TiGaCuNiMo (C2/m) by ML-DFT (r2SCAN) -> width of the energy range where the principal components of Re ε differ in sign 0.000 eV
Ba2AlGe (P21/m) by ML-DFT (r2SCAN) -> width of the energy range where the principal components of Re ε differ in sign 0.000 eV
Mg4V2Al5 (P2/m) by ML-DFT (r2SCAN) -> width of the energy range where the principal components of Re ε differ in sign 0.000 eV
BaMgCu4Al2 (R-3m) by ML-DFT (r2SCAN) -> width of the energy range where the principal components of Re ε differ in sign 0.000 eV
Sc7Pd2TeS (Imm2) by ML-DFT (r2SCAN) -> width of the energy range where the principal components of Re ε differ in sign 0.000 eV
Hf5Zn2Sn5 (C2/m) by ML-DFT (r2SCAN) -> width of the energy range where the principal components of Re ε differ in sign 0.000 eV
LaPt3Ge4 (P4/mmm) by ML-DFT (r2SCAN) -> width of the energy range where the principal components of Re ε differ in sign 0.000 eV
Y2MgRh3Ge4 (P-4m2) by ML-DFT (r2SCAN) -> width of the energy range where the principal components of Re ε differ in sign 0.000 eV
Y2F2Sb (P4/mbm) by ML-DFT (r2SCAN) -> width of the energy range where the principal components of Re ε differ in sign 0.465 eV
Ni2S3 (R-3m) by ML-r2SCAN+rVV10 -> width of the energy range where the principal components of Re ε differ in sign 0.000 eV
BaPdAl2 (Cmcm) by ML-DFT (r2SCAN) -> width of the energy range where the principal components of Re ε differ in sign 0.000 eV
Ca2Mg6Mn5GeRu6 (Pm) by ML-DFT (r2SCAN) -> width of the energy range where the principal components of Re ε differ in sign 0.000 eV
Mg2IrAl3 (R-3m) by ML-DFT (r2SCAN) -> width of the energy range where the principal components of Re ε differ in sign 0.000 eV
Mg2IrIn2 (C2/m) by ML-DFT (r2SCAN) -> width of the energy range where the principal components of Re ε differ in sign 0.000 eV
Ir2PtCu2 (P4/nmm) by ML-DFT (r2SCAN) -> width of the energy range where the principal components of Re ε differ in sign 0.000 eV
CrAg2Ta2 (P4/mbm) by ML-DFT (r2SCAN) -> width of the energy range where the principal components of Re ε differ in sign 0.000 eV